Estimated by a model fitted to DFT

| crystal | theory | W_sep [J/m^2] |
|---|---|---|
| Cu2CdSiS4(010) covered by TiO2(100) (P4_2/mnm) | ML-predicted r2SCAN+rVV10 | 0.3 |